Surrogate-model predictions

cubic Y2O3 (Ia-3), Ni_Y-K_i pair | ML-HSE06 | binding energy (positive if they attract) (Ni_Y(0) + K_i(+1) → Ni_Y–K_i(+1)) 0.61 eV
monoclinic ZrO2, complex of Mg substituting for Zr and an interstitial Cu atom at nearest-neighbour separation | estimated HSE06 | binding energy for Mg_Zr(-2) + Cu_i(+2) → Mg_Zr–Cu_i(0) 1.67 eV
4H-SiC, nearest-neighbour configuration of a single Pt atom replacing C and the O_i defect | ML-predicted HSE06 (remark: shallow levels aren't counted) | ε(0/-1) referenced to the valence band edge 2.33 eV
hexagonal BN, Cd occupying one B site paired with Fe occupying one B site at nearest-neighbour distance | ML-predicted HSE06 | binding energy (positive if they attract) (Cd_B(0) + Fe_B(0) → Cd_B–Fe_B(0)) 0.92 eV
CdTe, Ru interstitial in charge state +2, zinc-blende | ML-predicted r2SCAN | migration energy 0.88 eV
wurtzite AlN, Cl atom occupying a N site paired with substitutional Hf on the Al sublattice | ML-estimated HSE06 (remark: shallow levels aren't counted) | CBM-referenced depth of ε(+1/0) 0.62 eV
bulk 2H-WS2, nearest-neighbor pair of interstitial Be and Na substituting for W | estimated HSE06 | binding energy of the complex formed via Na_W(-2) + Be_i(+2) → Na_W–Be_i(0) 2.54 eV
silicon, one Pd atom in place of a host Si atom next to a single Fe interstitial | ML-predicted HSE06 | binding energy (positive if they attract) (Pd_Si(0) + Fe_i(+1) → Pd_Si–Fe_i(+1)) 0.71 eV
InGaZnO4 (P2/m), Mg-on-Zn substitution in the first coordination shell of interstitial Cr, an ordered alloy | estimated HSE06 (remark: shallow levels aren't counted) | thermodynamic charge transition level (+2/+1) from the valence band 1.94 eV
Ge (Fd-3m), Ge-site Ca with an adjacent Ge vacancy in the -2 charge state, diamond-cubic | ML-estimated r2SCAN | kinetic barrier to long-range diffusion 1.9 eV
cubic Sc2O3, Be at a Sc site paired with a Ge atom occupying a Sc site | ML-HSE06 | binding energy (positive if they attract) (Be_Sc(0) + Ge_Sc(+1) → Be_Sc–Ge_Sc(+1)) 0.49 eV
sinoite (Si2N2O), Ga substituting for O paired with O on the N site | ML-predicted HSE06 | binding energy (positive if they attract) (Ga_O(-1) + O_N(0) → Ga_O–O_N(-1)) 2.15 eV
wurtzite GaN (P63mc), Nb on Ga's site next to Nb on Ga's site | ML-HSE06 (remark: shallow levels aren't counted) | +1/0 transition level relative to the CBM (downward) 0.51 eV
zinc-blende GaSb, K_i interstitial beside Si replacing a Sb atom | ML-HSE06 | defect-pair binding energy for Si_Sb(-1) + K_i(+1) → Si_Sb–K_i(0) 0.28 eV
A-La2O3, complex of Si occupying one O site and the B_La substitutional defect at nearest-neighbour separation | ML-HSE06 | binding energy of the complex formed via B_La(0) + Si_O(+4) → B_La–Si_O(+4) 2.88 eV
rutile TiO2, molybdenum substituting for titanium beside gallium on the titanium site | ML-estimated HSE06 (remark: shallow levels aren't counted) | thermodynamic charge transition level (+2/+1) from the valence band 0.2 eV
α-quartz SiO2, interstitial F atom directly beside Be at an interstitial site | ML-estimated HSE06 | Fermi-level-dependent binding energy at the valence band's top 0.17 eV
zinc-blende InP (F-43m), Nb_In substitution next to an extra, interstitial oxygen atom | surrogate HSE06 | binding energy, neutral complex from neutral partners 0.35 eV
2H-MoS2, Fe on Mo's site next to interstitial Fe | ML-HSE06 | neutral-state association energy 0.12 eV
In0.5Ga0.5As, with In and Ga in alternate (001) planes (the real alloy is mostly random), B_In substitution paired with W replacing an In atom | ML-predicted HSE06 (remark: shallow levels aren't counted) | ε(+3/+2) measured down from the conduction band edge 0.57 eV
GeO2, interstitial P, q = +1, rutile | ML-estimated r2SCAN | migration barrier 1.49 eV
ZrSiO4 (I41/amd), nearest-neighbor pair of a lithium atom at an interstitial site and a Ta_Si substitution | estimated HSE06 | binding energy (positive if they attract) (between neutral defects) 1.65 eV
zinc-blende ZnTe, P_Te substitution paired with an antimony atom occupying a zinc site | estimated HSE06 | binding energy of the complex formed via P_Te(-1) + Sb_Zn(+1) → P_Te–Sb_Zn(0) 0.77 eV
beta-Si3N4 (P63/m), Fe on Si's site next to Mg on Si's site | surrogate HSE06 | pair binding energy (Fe_Si(0) + Mg_Si(0) → Fe_Si–Mg_Si(0)) 1.01 eV
ZnS, mobile interstitial Ru, q = +2, zinc-blende | ML-predicted r2SCAN | long-range migration barrier 1.27 eV
monoclinic HfO2, Ca on Hf's site next to interstitial N | ML-estimated HSE06 | fixed-charge binding energy (q = -5) -0.92 eV
diamond (C), single Be atom replacing C with Au at a site normally held by C as its nearest neighbour | estimated HSE06 | energy released by the reaction Au_C(-1) + Be_C(-1) → Au_C–Be_C(-2) 3.15 eV
β-Ga2O3, C_O-Te_O pair | estimated HSE06 | binding energy (positive if they attract) (C_O(+2) + Te_O(0) → C_O–Te_O(+2)) 0.92 eV
Hf0.5Zr0.5O2 in hafnia's polar orthorhombic form, with Hf and Zr in alternate (001) planes, Al at a Hf site paired with Zn substituting for Zr | ML-HSE06 (remark: shallow levels aren't counted) | energy of the -1/-3 transition below the conduction band bottom 3.88 eV
cuprite (red copper oxide), complex formed by O-site P and interstitial vanadium | surrogate HSE06 hybrid DFT (remark: shallow levels aren't counted) | (+/0) CTL above the VBM 1.61 eV
zinc-blende GaAs, one H atom in an interstitial position in the first coordination shell of Y occupying one Ga site | ML-HSE06 | neutral complex dissociation energy 0.3 eV
rutile SnO2, Ta on Sn's site next to Te on O's site | ML-HSE06 (remark: shallow levels aren't counted) | energy of the +5/+3 transition above the valence band top 0.43 eV